All values below are estimates from a machine-learned model of what the named method would give, not calculations or measurements. Some random noise has been added.

Estimated DFT-r2SCAN | La₅Si₃ on Si (100) with one N atom in an interstitial position at the interface (remark: an idealized interface) | interface segregation energy (lowest-energy interface site minus semiconductor bulk site) | -2.7 eV
Property: interface segregation energy; system: the ZrPt₃/SiGe (100) heterointerface hosting the Be-on-Si substitution (remark: an idealized interface); estimated DFT-r2SCAN value: about -1.1 eV.
If estimated DFT-r2SCAN is used for one S atom in place of a host Si atom at the interface of Si (111) with an overlayer of Zr (remark: an idealized interface), the resulting bulk-to-interface segregation energy is about -3.0 eV.
Question: For a substitutional C atom at the interface of Mg (hcp) on SiGe (110) (remark: an idealized interface), what is the dopant segregation energy (best interface site relative to the semiconductor interior, negative if the interface is preferred) in estimated DFT-r2SCAN? Answer: -0.3 eV.
The estimated DFT-r2SCAN number for the segregation energy (minimum dopant energy over interface sites minus its energy within the semiconductor) of Te at a site normally held by Si at the interface between Nb and Si (100) (remark: an idealized interface) is about -1.6 eV.
Applied to a single Sc interstitial where WNi₄ meets Si (100) (remark: an idealized interface), estimated DFT-r2SCAN gives the segregation energy per atom (most stable interface position minus a position inside the semiconductor) as -2.6 eV.
Method: estimated DFT-r2SCAN; property: minimum segregation energy (interface minus semiconductor interior, at the most favourable site); structure: the S_Ge substitutional defect located at the Ge (100)/a-Lu₀.₈Nb₀.₂O₁.₇ boundary (remark: an idealized interface; a learned potential made the glass); value: -1.20 eV.
For an extra Pt atom between lattice sites at the junction of CaGe and Si (110) (remark: an idealized interface), the interface segregation energy (lowest-energy interface site minus semiconductor bulk site) expected from estimated DFT-r2SCAN is -2.29 eV.
Applied to one W atom in an interstitial position at an interface site in the a-Y₂Zr₂O₇/Si₃Ge (001) stack (remark: an idealized interface; a learned potential made the glass), estimated DFT-r2SCAN gives the segregation energy (dopant energy at the best interface site minus that inside the semiconductor) as 0.1 eV.
Within estimated DFT-r2SCAN, the segregation energy per atom (most stable interface position minus a position inside the semiconductor) for the S-on-Si substitution at the Si (110) face beneath a layer of Ag (remark: an idealized interface) comes to -2.42 eV.
What does estimated DFT-r2SCAN give for the segregation energy (dopant energy at the best interface site minus that inside the semiconductor) of an interstitial Ni atom where CoSi meets Si (111) (remark: an idealized interface)? about -1.1 eV.
Within the estimated DFT-r2SCAN approximation, the segregation energy (best interface site versus semiconductor bulk, negative values favour pile-up) for Te on the Ge sublattice at the interface of BaSi (relaxed from COD 2311051) on Ge (111) (remark: an idealized interface) takes the value -3.8 eV.
System: Zn on the Ge sublattice at the buried interface of RhGe-covered Ge (100) (remark: an idealized interface); functional: estimated DFT-r2SCAN; dopant segregation energy (positive if the dopant prefers the semiconductor interior to every interface site): about -0.60 eV.
What does estimated DFT-r2SCAN give for the interface segregation energy of the C-on-Ge substitution at the Bi/Ge (111) interface (remark: an idealized interface)? 0.0 eV.
The predicted bulk-to-interface transfer energy (dopant energy at the best interface site minus that in the semiconductor) for an interface between Li and Si (100) containing S on a host lattice site (remark: an idealized interface), using estimated DFT-r2SCAN, is -4.5 eV.
